| crystal | theory | remark | n-type Schottky barrier height [eV] |
|---|---|---|---|
| interface between ErS and Si(111), with Ag segregated at the interface | ML-r2SCAN with HSE06 band edges | this method failed a lab check; 4f levels left out | 0.5 |
| Co2Si on Si(001), with segregated Hf | ML-r2SCAN with HSE06 band edges | this method failed a lab check | 0.4 |
| interface between Pd2Ge and AlGaN2(0001) | ML-r2SCAN with HSE06 band edges | this method failed a lab check | 1.9 |
| AgZn on Cd2SeTe(110) | ML-r2SCAN with HSE06 band edges | this method failed a lab check | 0.0 |
| interface between HfN and N-terminated diamond(100) | ML-r2SCAN with HSE06 band edges | this method failed a lab check | 3.6 |
| interface between CuS and Ge(111) | ML-r2SCAN with HSE06 band edges | this method failed a lab check | 0.5 |
| interface between ScPd and AlGaAs2(110) | ML-r2SCAN with HSE06 band edges | this method failed a lab check | 0.7 |
| interface between YCu5 and InAlAs2(110) | ML-r2SCAN with HSE06 band edges | this method failed a lab check | 0.4 |